Os3Mg on amorphous ZrO2 with 2 O/nm² between them by ML-r²SCAN (remark: a learned potential made the glass; this method failed a lab check) => effective metal work function 3.93 eV
Zr2CrPt9 [Pc] by ML-r²SCAN => bare plasma frequency ω_pl 2.93 eV
Ba4SrAu3 [#9], (0 1 0) surface plane by ML-r²SCAN => E_vac − E_F 2.36 eV
Pb3MnTe4 [Pm-3m] by ML-r2SCAN+rVV10 => electron effective mass m* 0.224 m₀